Surrogate-model predictions

ML-HSE06 gives an interstitial Si atom paired with P occupying one Si site at nearest-neighbour distance in diamond cubic Si (Fd-3m) a binding energy (positive if they attract) (P_Si(+1) + Si_i(-1) + e⁻ → P_Si–Si_i(-1)) of 1.51 eV. estimated HSE06 gives a nearest-neighbor pair of a N_i interstitial and Zr replacing a Sn atom in rutile SnO2 a complex binding energy for total charge +2 of 0.46 eV. ML-HSE06 gives Ba at a site normally held by Ga next to a single Cu atom replacing Ga in zinc-blende GaAs a charge-conserving binding energy for Ba_Ga(+1) + Cu_Ga(0) → Ba_Ga–Cu_Ga(+1) of 0.64 eV. ML-HSE06 predicts that nitrogen substituting for oxygen next to nitrogen in place of one oxygen atom in monoclinic HfO2 has a binding energy for all-neutral constituents of 1.63 eV. ML-estimated DFT-HSE06 predicts that O at the N position complexed with the vanadium interstitial in w-AlN has a binding energy (positive if they attract) (O_N(+1) + vanadium_i(+2) → O_N–vanadium_i(+3)) of -1.27 eV. ML-HSE06 predicts that an extra Ni atom between lattice sites paired with one Co atom in an interstitial position at nearest-neighbour distance in α-Al2O3 has a binding energy (positive if they attract) (Fermi level at the conduction band's bottom) of 0.75 eV. ML-predicted HSE06 gives Sn substituting for Ga next to the Cl interstitial in monoclinic Ga2O3 a stabilization energy of the pair in Sn_Ga(+1) + Cl_i(+1) → Sn_Ga–Cl_i(+2) of -0.5 eV. surrogate HSE06 predicts that the nearest-neighbour configuration of one Li atom in an interstitial position and interstitial Li in wurtzite GaN has an energy lowering upon pairing, Li_i(+1) + Li_i(+1) → Li_i–Li_i(+2) of -0.29 eV. surrogate HSE06 predicts that Mg on the Si site paired with Pt replacing a C atom in 4H-SiC has a pair binding energy for a Fermi level at the valence band's top of 2.92 eV. ML-estimated HSE06 gives the Ba_Si-Cr_i complex in α-quartz SiO2 (P3221) a binding energy (positive if they attract) (Ba_Si(-1) + Cr_i(+1) → Ba_Si–Cr_i(0)) of 3.57 eV. ML-estimated HSE06 predicts that sulfur at an oxygen site paired with a W_In substitution in c-In2O3 has a pair binding energy at total charge +3 of -0.03 eV.